Machine-learning estimates, not calculations

formula & system & functional & binding energy of the complex (Fermi energy at mid-gap, energy released on pairing) [eV] \\
\hline
CuAu-I ordered InGaAs$_2$ & $\mathrm{As_{Ga}}$–$\mathrm{Sn_{Ga}}$ pair, long-range-ordered alloy & ML-predicted hybrid DFT (HSE06) & -0.24 \\